ML estimates for real and hypothetical materials (not calculations):

With ML-r²SCAN, we obtain for Ge₃S₄Sc (space group #223) an energy of cohesion of 4.04 eV atom⁻¹.

With ML-r²SCAN, we obtain for Ce₅Si₆ (space group #65) an energy of cohesion of 5.13 eV atom⁻¹.

Calculations on Bi₄Ir₄Sr₃ (space group #217) with ML-r2SCAN+rVV10 yield an energy of cohesion of 4.53 eV atom⁻¹.

Calculations on Ti2HfSi6 (space group C222) with ML-r²SCAN yield an energy of cohesion of 5.35 eV atom⁻¹.

Calculations on Nb2NiSi2 (space group Immm) with ML-r²SCAN yield an energy of cohesion of 6.17 eV atom⁻¹.

With ML-r²SCAN, we obtain for Ca₂Li₂O₁₃Ti₅ (space group #2) an energy of cohesion of 6.34 eV atom⁻¹.

With ML-r²SCAN, we obtain for Ge₃Pt₅Sr₂ (space group #72) an energy of cohesion of 5.16 eV atom⁻¹.

Calculations on NbNi₂S₃ (space group #11) with ML-r2SCAN+rVV10 yield an energy of cohesion of 5.07 eV atom⁻¹.

Calculations on Al₂Ba₄O₇ (space group #194) with ML-r²SCAN yield an energy of cohesion of 5.78 eV atom⁻¹.

With ML-r²SCAN, we obtain for Mo₄O₁₁TmY₃ (space group #1) an energy of cohesion of 6.56 eV atom⁻¹.

With ML-r²SCAN, we obtain for Ca₂Ni₃Pt₆Sr (space group #166) an energy of cohesion of 5.21 eV atom⁻¹.

Calculations on H₃IrNpPt₃ (space group #221) with ML-r²SCAN yield an energy of cohesion of 4.82 eV atom⁻¹.

Calculations on AlPt₂₃Zn₅ (space group #1) with ML-r2SCAN+rVV10 yield an energy of cohesion of 5.53 eV atom⁻¹.

With ML-r²SCAN, we obtain for SnTa₂V (space group #40) an energy of cohesion of 6.04 eV atom⁻¹.

With ML-r²SCAN, we obtain for C₆P₃Sb₆V₂Zr₁₄ (space group #164) an energy of cohesion of 6.14 eV atom⁻¹.

With ML-r2SCAN+rVV10, we obtain for PaPb₂S₆Sc (space group #146) an energy of cohesion of 4.98 eV atom⁻¹.

Calculations on Ca₂Ge₃Pd (space group #189) with ML-r²SCAN yield an energy of cohesion of 4.01 eV atom⁻¹.

With ML-r²SCAN, we obtain for In₃PtY₁₂ (space group #123) an energy of cohesion of 4.31 eV atom⁻¹.

Calculations on Al₂₀Cr₂Yb (space group #227) with ML-r²SCAN yield an energy of cohesion of 3.62 eV atom⁻¹.

With ML-r²SCAN, we obtain for YNi4Hf3 (space group Im-3m) an energy of cohesion of 5.61 eV atom⁻¹.

Calculations on Ag₂BaCu₄Sr (space group #187) with ML-r²SCAN yield an energy of cohesion of 3.17 eV atom⁻¹.

With ML-r²SCAN, we obtain for Sc5AlCuNi10 (space group I4/mcm) an energy of cohesion of 4.79 eV atom⁻¹.

Calculations on Co₂Hf₃RhSn₃ (space group #189) with ML-r²SCAN yield an energy of cohesion of 5.36 eV atom⁻¹.

Calculations on Ag₄In₂Zr₃ (space group #66) with ML-r2SCAN+rVV10 yield an energy of cohesion of 4.14 eV atom⁻¹.